Neural-network predictions for real and hypothetical materials (not first-principles results)

When MgNiPt4Zn4 [P21/m] is calculated with ML-r2SCAN, the imaginary part of the interband dielectric function at 1.25 eV is 24.6.

We ran ML-r2SCAN on BaAl2Sn2 [I4/mmm] and found that its imaginary part of the interband dielectric function at 1.25 eV is 13.1.

When La2Pd3In4 [Pnma] is calculated with ML-r2SCAN, the imaginary part of the interband dielectric function at 1.25 eV is 29.0.

When Pd2ZnAl [P4/mmm] is calculated with ML-r2SCAN, the imaginary part of the interband dielectric function at 1.25 eV is 3.45.

We ran ML-r2SCAN on V6AuSb [Pm-3] and found that its imaginary part of the interband dielectric function at 1.25 eV is 36.9.

We ran ML-r2SCAN on Nb4Co21Ge16Ir3Pt8 [P-4] and found that its imaginary part of the interband dielectric function at 1.25 eV is 32.3.

We ran ML-r2SCAN on Mg2Pd3Cu3 [Pmmm] and found that its imaginary part of the interband dielectric function at 1.25 eV is 31.6.

We ran ML-r2SCAN on TaNb2Ga2C2 [P63/mmc] and found that its imaginary part of the interband dielectric function at 1.25 eV is 25.3.